Wherever a method is named below, the value is a machine-learned estimate of what it would give, not a calculation or measurement. Some random noise has been added.

If you need the dopant segregation energy for an interface between TiN and Ge(110) containing vanadium at an interstitial site (remark: an idealized interface), estimated r²SCAN gives -3.74 eV.
For an interstitial scandium atom at the interface that Si(110) forms with Ti (remark: an idealized interface), estimated r²SCAN gives the segregation energy (negative when the best interface site is more stable than a site inside the semiconductor) as -3.2 eV.
Estimated r²SCAN predicts the dopant segregation energy (best interface site relative to the semiconductor interior, negative if the interface is preferred) for an extra nickel atom between lattice sites at the boundary between Si$_{3}$Ge(001) and a film of a-Y$_{2}$Zr$_{2}$O$_{7}$ (remark: an idealized interface; a learned potential made the glass) to be -0.28 eV.
The estimated r²SCAN prediction for the segregation energy (best interface site versus semiconductor bulk, negative values favour pile-up) of an extra iron atom between lattice sites at the Ge(111) face beneath a layer of TaSi$_{2}$ (remark: an idealized interface) is about -3.1 eV.
For a system consisting of the Ni_i defect at the plane of contact between TiCu and Ge(001) (remark: an idealized interface), the estimated r²SCAN bulk-to-interface segregation energy is -2.5 eV.
Method: estimated r²SCAN; property: bulk-to-interface transfer energy (dopant energy at the best interface site minus that in the semiconductor); structure: aluminum substituting for Si placed at the ZrC-on-Si(110) interface (remark: an idealized interface); value: about -0.94 eV.
System: an interstitial palladium atom where IrGe meets Ge(110) (remark: an idealized interface); functional: estimated r²SCAN; interface segregation energy: -1.78 eV.
The estimated r²SCAN functional places the dopant segregation energy for the vanadium interstitial at the interface of SiGe(110) with an overlayer of La (fcc) (remark: an idealized interface) at about -2.2 eV.
